{"formula": "La3Pd5", "sg": "Cmcm, no. 63", "xc": "ML-r2SCAN", "predicted bandgap [eV]": 0.00}
{"formula": "LiSm2GaO", "sg": "P4/mmm, no. 123", "xc": "ML-r2SCAN+rVV10", "remark": "4f levels left out", "predicted bandgap [eV]": 0.00}